Values estimated by a neural network for real and hypothetical materials (not calculations):

When ScAlO₃ (100)/InGaAs₂ (100) [zincblende (110)] is calculated with ML-r2SCAN+rVV10 (remark: this method failed a lab check), the W_sep is 0.7 J/m^2.
We ran ML-r2SCAN with HSE06 band edges on ZnSe (001) with a LaC₂ overlayer (remark: this method failed a lab check) and found that its φ_Bn is 0.4 eV.
When orthorhombic Fe₂BaS₄ (Fddd) is calculated with ML-r2SCAN, quasi-harmonic to first order, the mean linear thermal expansion coefficient at 300 K from r2SCAN is 11 ppm/°C.
We ran ML-HSE on amorphous As14Al25Si61 (remark: a learned potential made the glass) and found that its predicted energy gap excluding band tails is 2.3 eV.
When HfC (100)/Al₃Ge (210) (P-4m2) [diamond structure (310)] is calculated with ML-r2SCAN+rVV10 (remark: this method failed a lab check), the W_sep is 2.0 J/m^2.
When triclinic Mn₂V₄O₁₃ (P1) is calculated with ML-r2SCAN+U, the hole effective mass m_h* is 11 m_0.
We ran ML-r2SCAN+rVV10 on the dilute limit of Sr doping in rhombohedral Bi (R-3m) and found that its solution energy referenced to the solute's elemental chemical potential is -1.2 eV.
When amorphous Hf70B18N12 oxynitride with 23% N is calculated with ML-r2SCAN+rVV10 (remark: a learned potential made the glass), the E_form is -2.9 eV atom⁻¹.
When the Ge/In₀.₁₈₇₅Al₀.₆₂₅Ga₀.₁₈₇₅As heterojunction on Si(001) is calculated with ML-HSE06+SOC (remark: this method failed a lab check), the electron barrier from Ge into In₀.₁₈₇₅Al₀.₆₂₅Ga₀.₁₈₇₅As is -0.1 eV.
When the neutral point defect V_O in triclinic Cr₂AcNa₄SbO₁₀ (P-1) (O-rich) is calculated with ML-r²SCAN, the formation energy is 3.6 eV.
When the dilute limit of Sc doping in Nb is calculated with ML-r²SCAN, the solution energy referenced to the solute's elemental chemical potential is 0.6 eV.
When monoclinic LuCaF₅ (C2/c) is calculated with ML-r²SCAN, the hole effective mass m_h* is 7 m_0.
We ran an ML model of a learned potential on amorphous Sb22Ge35Se26Te17 and found that its mass density is 5.3 g/cc.
We ran ML-r²SCAN on amorphous Co59B14W24Sc3 (remark: a learned potential made the glass) and found that its E_form is 0.1 eV atom⁻¹.
When triclinic Cd₂Hf₄Cs₂O₁₁ (P-1) is calculated with ML-r²SCAN, the ε_elec from r2SCAN is 3.6.
When the (10-11) surface plane of hexagonal WB₄ (P6₃/mmc) is calculated with ML-r²SCAN, the workfunction is 5.4 eV.
We ran ML-r2SCAN+rVV10 on the (100) surface plane of orthorhombic MnTl₆Se₄ (P2₁2₁2₁) (from the bulk band edges) and found that its valence band maximum below the vacuum level is 4.2 eV.
When monolayer ZrNCl on 1T-TaSe2 is calculated with ML-r2SCAN+rVV10 with HSE06 band edges (remark: this method failed a lab check), the φ_Bn is 0.4 eV.
We ran ML-HSE on Cs3RbNi2P4 (P1) and found that its predicted band gap E_g is 1.6 eV.
We ran ML-r2SCAN+rVV10 with HSE06 band edges on Fm-3m BaO(100) on Pnnm InS(100) and found that its hole barrier from BaO into InS is 1.6 eV.
We ran ML-r²SCAN on orthorhombic AlSiH₁₁C₃O (Cmc2₁) and found that its ε_elec from r2SCAN is 2.4.
When single-layer GaTe on a NiSi₂ (110) electrode is calculated with ML-r2SCAN+rVV10, the ideal work of separation (unrelaxed) is 0.3 J/m^2.
We ran ML-r2SCAN+U+rVV10 on rhombohedral MnCa₃Cl₈ (R-3m) and found that its CBM effective mass is 1.7 m_0.
When orthorhombic AgScAsGe (Pmmm) is calculated with ML-r²SCAN, the bulk elastic modulus is 89 GPa.
We ran ML-r2SCAN+rVV10 on orthorhombic C₃H₁₀N₂O₅ (Pna2₁) and found that its predicted band gap E_g is 4.6 eV.
When amorphous Ge19S33Se48 is calculated with ML-r2SCAN with HSE06's shift (remark: a learned potential made the glass; this method failed a lab check), the predicted E_g (Tauc) is 2.0 eV.
When tetragonal Rh₄Os₂SnIn₅Sr₂ (P-4m2) is calculated with ML-r²SCAN, the ω_p is 3.2 eV.
We ran ML-r²SCAN on a neutral Ge vacancy in Y2Ge3O3N4 (P-421m) (Ge-rich) and found that its formation energy is 5.4 eV.
When the SiGe (Ge fraction 0.90625)/ZnMgS (Zn fraction 0.0625) heterojunction on Si₀.₂₁₈₇₅Ge₀.₇₈₁₂₅(001) is calculated with ML-HSE06+SOC (remark: this method failed a lab check), the hole barrier from Si₀.₀₉₃₇₅Ge₀.₉₀₆₂₅ into Zn₀.₀₆₂₅Mg₀.₉₃₇₅S is 2.5 eV.
When ZnO (10-10) with a RhTe overlayer is calculated with ML-r²SCAN, the areal energy density of the interface is 1.0 J/m^2.
When the crystalline Pd/a-Al₂O₃ interface, with 7 interfacial O atoms per nm² is calculated with ML-r²SCAN (remark: a learned potential made the glass; this method failed a lab check), the EWF is 6.5 eV.
When β-Al1.25Ga0.75O3/β-Al0.75In0.5Ga0.75O3 on β-Al0.75In0.25GaO3(001) is calculated with an ML model of a dielectric-dependent hybrid+SOC (remark: this method failed a lab check), the electron barrier from β-Al₁.₂₅Ga₀.₇₅O₃ into β-Al₀.₇₅In₀.₅Ga₀.₇₅O₃ is -1.0 eV.